Estimates, from a fitted model

# ML-estimated formation enthalpy [eV/atom]
NCs4Ga(SO4)2 -1.86
In2Hf -0.27
Tl3AgSe2 -0.32
BiClO0.71S0.29 -1.17
Cs4MnI6 -1.54
ScNi2Cu (Fm-3m) -0.38
As0.78P0.22 -0.01
Ti8O7 -2.74
RuN4 (C2/c) 0.57
CRh 0.15
Li0.9Rb0.1YO2 -3.22
ordered In1.5Ga0.5O3 -2.00
Ge3C4 0.26
TaNS (I-42d) -1.12
NdSb3O9 (P21/m) -2.07
RbC3 0.12